Q: What does ML-r²SCAN+rVV10 give for a-SiC:H (23 at.% Si, 37 at.% C and 40 at.% H, 2.100 g/cc) (remark: a learned potential made the glass)?
A: The E-modulus is 135 GPa.